Values estimated by a neural network for real and hypothetical materials (not calculations).

K6La4Al4Ge5Pt6 [R3m, no. 160] by ML-HSE06 → estimated band gap 0.0 eV
V-W-Sc compound V3W3Sc [P-1, no. 2] by ML-r2SCAN → energy of formation 0.0 eV/atom
cubic PbS (100) covered by cubic TaC (100) by ML-r2SCAN+rVV10 with HSE06 band edges (remark: this method failed a lab check) → electron barrier -0.5 eV
RbSbH2Cl8 [P-1, no. 2], native antimony interstitial by ML-HSE06 (remark: further charges may be stable) → transition level above valence band (0/-1) 2.6 eV
RbIrO2S (100) surface [P-1, no. 2] by ML-r2SCAN+rVV10 → surface energy 0.3 J/m2
Pt8Al [I4/mmm], (114) surface by ML-r2SCAN+rVV10 → surface energy 2.1 J/m2
Na2Rb4Ca2O5 [C2/m] by ML-r2SCAN → mean electron mass 0.4 m_e
Zr6Sn16TaTcO48 [P-31m] by ML-r2SCAN → electronic permittivity 4.7
amorphous ZrO2-SiO2 (molar ratio 56:44) by ML-r2SCAN (remark: a learned potential made the glass) → static dielectric constant 12
MnGeO4 [Cmmm, no. 65] by ML-r2SCAN → bulk modulus 252 GPa
amorphous S24In19Ge5Se52 by ML-r2SCAN (remark: a learned potential made the glass) → static dielectric constant 13
Ti5Ge3 on a diamond (001) substrate by ML-r2SCAN → interface energy 3.4 J/m²
cesium vanadium oxide Cs2VO3 [C2/m, no. 12], (11-1) surface by ML-r2SCAN → ionization energy 1.5 eV
CaHfSc6Ta2N6 [R-3m, no. 166] by ML-r2SCAN → bulk modulus 143 GPa
barium tin oxide Ba4Sn3O10 [I4/mmm, no. 139], substitutional selenium on the oxygen site by ML-HSE06 (remark: further charges may be stable) → transition level above valence band (0/-1) 3.6 eV
sodium lutetium scandium telluride Na2LuSc5Te10 [C2/m, no. 12], temperature: 300 by ML-r2SCAN → mean lattice thermal conductivity with one isotope of each element at 300 K by the Boltzmann equation in r2SCAN 1.7 W/(m K)
LiGaO2 [R-3m], Li migration by the interstitial mechanism, charge: 1, path: the easiest by ML-HSE06 on a learned potential's paths → migration barrier 0.3 eV
gallium indium arsenide GaInAs2 [I-42d, no. 122], antisite arsenic on the gallium sublattice by ML-r2SCAN+rVV10 with HSE06 band edges (remark: further charges may be stable) → transition level above valence band (0/-1) 1.3 eV
Pd (001) on Nb2O5 (100) by ML-r2SCAN+rVV10 with HSE06 band edges → electron barrier 0.6 eV
C5A3 (Ca5Al6O14), substitutional silicon on the aluminum site by an ML model of the study of a defect (r2SCAN, against HSE06's band edges) (remark: further charges may be stable) → defect's formation energy in mid-gap, under the growth that favours it -0.9 eV
a-SiO2/a-HfO2 heterostructure with a ternary oxide interlayer of 75 cation% Lu and 25 cation% Y by ML-r2SCAN (remark: a learned potential made the glass; this method failed a lab check; the HfO2 is largely crystalline) → threshold shift -0.27 V
Sr2CBi [I-42d, no. 122] by ML-r2SCAN → static permittivity 17
copper chromium vanadium sulfide Cu2Cr7VS16 [P-6m2, no. 187] by ML-r2SCAN (remark: without LO-TO splitting) → top optical phonon 422 cm-1
beryllium zinc selenide BeZnSe2 [Cm, no. 8], neutral beryllium vacancy, Be-rich by ML-r2SCAN+rVV10 → defect formation energy 3.8 eV
cadmium hafnium selenide Cd2HfSe4 [P-1, no. 2] by ML-r2SCAN+rVV10 → bulk modulus 44 GPa
Bi2ZrTe5 [Cmcm], Zr on Bi's site by ML-r2SCAN with HSE06 band edges (remark: further charges may be stable) → transition level above valence band (+1/0) 0.6 eV
CsSrPO4 [P2_1/m, no. 11] by ML-r2SCAN → estimated band gap 5.5 eV
La2Cu3Te4 [P-62c] by ML-HSE06 → estimated band gap 0.0 eV
ML WSe2 contacted by Rh (110) by ML-r2SCAN+rVV10 → unrelaxed work of separation 1.4 J/m²
lithium phosphide Li3P11 [R3, no. 146], phosphorus vacancy by ML-HSE06 (remark: further charges may be stable) → transition level above valence band (+1/0) 0.9 eV
lithium bismuth copper fluoride LiBiCu2F8 [I422, no. 97] by ML-r2SCAN → energy of formation -2.3 eV/atom
film of orthorhombic BaZnF4 (010) on tetragonal CuInSe2 (101) by ML-r2SCAN+rVV10 with HSE06 band edges → valence offset (film less substrate) -4.0 eV